VTc (110)/ScAlN₂ (110) [wurtzite (10-10)], fit 3 | ML-r²SCAN+rVV10 | shortest distance across the interface: 1.97 Å
RuCu₃Mn₅Sc₂S₁₂ [P4mm, #99] | ML-DFT-r2SCAN | plasmonic quality factor −ε_1/ε_2 at 633 nm: 0.00
Fm-3m NbN(100) on P-4m2 AlGaAs2(100) [zincblende (110)] | ML-r²SCAN+rVV10 with HSE06 band edges (remark: this method failed a lab check) | p-type SBH: 0.58 eV
Ba5Nb7V7O40 [C2/m] | ML-r²SCAN+rVV10 | volume per atom: 14.2 Å^3/atom
Au₂Zn₃La₃ [Cmcm, #63] | ML-DFT-r2SCAN | reflectance at 450 nm: 52.1 %
Sn₄SF₆ [Cmc2₁, #36] | ML-DFT-HSE06 | Δn: 0.133
Pt₄Ir₂Y₂Ge [I4/mmm, #139] | ML-DFT-r2SCAN | solar absorptivity of the opaque material: 42.6 %
Ir₂LaYGe₄ [Amm2, #38] | ML-DFT-r2SCAN | single-crystal elastic constant C11: 176 GPa
bismuth oxyiodide (001)/SrMg₂As₂ (101̄1) stack | ML-r²SCAN+rVV10 with HSE06 band edges | ΔE_c (BiOI relative to SrMg₂As₂): -2.35 eV
Sr₃P₂ [P3̄m1, #164] | ML-r²SCAN+rVV10 shifted to the HSE06 gap | index of refraction at 589 nm for light polarized perpendicular to the c-axis: 3.14
CrInCoO₆ [P312, #149], at 300 K | ML-r²SCAN+U | lattice thermal conductivity along the c axis: 8.0 W m-1 K-1
BaRhPtZn [F-43m] | ML-DFT-r2SCAN | imaginary part of the dielectric constant due to interband transitions at 0.75 eV: 22.0
Te2Sr7 [P-3m1] | ML-DFT-r2SCAN | Young's modulus (Y): 20.2 GPa
GaNi₄Ba₂Ge₃ [P4̄m2, #115] | ML-DFT-r2SCAN | width of the hyperbolic frequency range: 0.000 eV
Ni4InSe8 [F-43m] | ML-DFT-r2SCAN | J_s: 0.080 T
Sc6Ir16Si7 [Fm-3m] | ML-DFT-r2SCAN | volume per atom: 15.1 Å^3/atom